Values estimated by a neural network for possibly hypothetical materials (not simulated directly)

[ML-HSE06] CsMnSe2 (cesium manganese selenide) (No. 15): electronic part of the relative permittivity (ε_el) = 5.1
[ML-r2SCAN] RbAl(SO4)2 (No. 164): optical dielectric constant calculated with r2SCAN = 2.3
[ML-r2SCAN] RbAgTiO3 (rubidium silver titanium oxide) (No. 15): electronic part of the relative permittivity (ε_el) = 4.1
[ML-r2SCAN] Tl2BiLaSe4 (R-3m): electronic part of the relative permittivity (ε_el) = 11
[ML-HSE06] Na5SrNbP4 (sodium strontium niobium phosphide) (No. 19): electronic part of the relative permittivity (ε_el) = 6.2
[ML-r2SCAN] Ag2P4O11 (No. 12): electronic part of the relative permittivity (ε_el) = 2.7
[ML-r2SCAN+U+rVV10 and HSE06] Fe4OF6 (C2/c): electronic part of the relative permittivity (ε_el) = 2.7
[ML-r2SCAN] CuCdAlS3 (copper cadmium aluminum sulfide) (No. 14): optical dielectric constant calculated with r2SCAN = 5.8
[ML-r2SCAN] LaScNb6O12 (lanthanum scandium niobium oxide) (No. 162): optical dielectric constant calculated with r2SCAN = 8
[ML-HSE06] BaSr(SO4)2 (C2/m): electronic part of the relative permittivity (ε_el) = 2.4
[ML-r2SCAN] Sn3O3N2 (No. 63): electronic part of the relative permittivity (ε_el) = 5.1
[ML-r2SCAN] LiCu3TiSe4 (lithium copper titanium selenide) (No. 215): optical dielectric constant calculated with r2SCAN = 6.7
[ML-HSE06] LaY3Se6 (lanthanum yttrium selenide) (No. 11): electronic part of the relative permittivity (ε_el) = 6.8
[ML-r2SCAN] Ba7SrTb14Pb3S32 (No. 82): optical dielectric constant calculated with r2SCAN = 6.4
[ML-HSE06] CsLuFeO3 (cesium lutetium iron oxide) (No. 111): electronic part of the relative permittivity (ε_el) = 3.7
[ML-r2SCAN and HSE06] CdMg3O4 (cadmium magnesium oxide) (No. 65): electronic part of the relative permittivity (ε_el) = 3.4
[ML-r2SCAN] ScMg2TaN4 (scandium magnesium tantalum nitride) (No. 121): optical dielectric constant calculated with r2SCAN = 5.3
[ML-r2SCAN] YInO3 (yttrium indium oxide) (No. 194): electronic part of the relative permittivity (ε_el) = 4.0
[ML-HSE06] KCuP2Se5 (No. 14): electronic part of the relative permittivity (ε_el) = 5.7
[ML-r2SCAN] Ti2Zn3SiO9 (C2/c): optical dielectric constant calculated with r2SCAN = 4.4
[ML-r2SCAN] Bi3TaO7 (bismuth tantalum oxide) (No. 20): optical dielectric constant calculated with r2SCAN = 6.0
[ML-r2SCAN] HgZn4S5 (mercury zinc sulfide) (No. 160): optical dielectric constant calculated with r2SCAN = 6.1
[ML-r2SCAN] Ba3SrTa2S9 (barium strontium tantalum sulfide) (No. 164): optical dielectric constant calculated with r2SCAN = 7.7
[ML-r2SCAN] YTa2NbO6 (yttrium tantalum niobium oxide) (No. 8): optical dielectric constant calculated with r2SCAN = 8